# Machine-learning estimates for possibly hypothetical materials (not calculations)

ML-r²SCAN gives Sr6Ca14Rh7O42 [P4212] a bulk elastic modulus of 110 GPa.
ML-r2SCAN+U predicts that rhombohedral CrO3P [No. 148] has a bulk elastic modulus of 75 GPa.
ML-r²SCAN predicts that orthorhombic B4Mn2Sr [No. 71] has a bulk elastic modulus of 119 GPa.
ML-r²SCAN predicts that monoclinic La2O5Ti [No. 14] has a bulk elastic modulus of 96 GPa.
ML-r2SCAN+U gives orthorhombic CuNaO4V [No. 63] a bulk elastic modulus of 90 GPa.
ML-r2SCAN+U gives LiTaTe2 [P63/mmc] a bulk elastic modulus of 57 GPa.
ML-r²SCAN gives orthorhombic Al4Pt4Sc3 [No. 71] a bulk elastic modulus of 140 GPa.
ML-r²SCAN gives tetragonal B4Fe4LaSc [No. 123] a bulk elastic modulus of 130 GPa.
ML-r2SCAN+rVV10 predicts that rhombohedral Hf6In7MgTe14 [No. 148] has a bulk elastic modulus of 38.7 GPa.
ML-r2SCAN+rVV10 gives rhombohedral CePa3Se8 [No. 166] a bulk elastic modulus of 38.6 GPa.
ML-r²SCAN gives tetragonal Au4Ca2InSn3 [No. 115] a bulk elastic modulus of 73 GPa.
ML-r²SCAN predicts that tetragonal MgNiY2 [No. 123] has a bulk elastic modulus of 55 GPa.
ML-r²SCAN gives orthorhombic AsBiGaSrZn [No. 73] a bulk elastic modulus of 44.1 GPa.
ML-r2SCAN+U gives 1:2 ordered perovskite barium cobalt tantalate a bulk elastic modulus of 152 GPa.
ML-r2SCAN+rVV10 gives trigonal calcium pyrovanadate [No. 147] a bulk elastic modulus of 79 GPa.
ML-r²SCAN gives NaTl2Cr4Sn2Te9 [Cmm2] a bulk elastic modulus of 34.8 GPa.
ML-r2SCAN+rVV10 gives triclinic As4CdSe8Te2Y2 [No. 1] a bulk elastic modulus of 28.5 GPa.
ML-r²SCAN predicts that orthorhombic BaCuLu3O12Re2 [No. 61] has a bulk elastic modulus of 135 GPa.
ML-r²SCAN gives triclinic CuSSeY [No. 2] a bulk elastic modulus of 69 GPa.
ML-r2SCAN+rVV10 gives Hf2Bi2Te7Au2F [P-3m1] a bulk elastic modulus of 39.7 GPa.
ML-r²SCAN gives triclinic AlAs2GaSi2 [No. 2] a bulk elastic modulus of 77 GPa.
ML-r²SCAN gives hexagonal Ge9La4Ni12 [No. 194] a bulk elastic modulus of 128 GPa.
ML-r²SCAN predicts that rhombohedral Ac3FeNiTe4 [No. 160] has a bulk elastic modulus of 50.9 GPa.
ML-r²SCAN predicts that tetragonal Au3O3Y [No. 123] has a bulk elastic modulus of 119 GPa.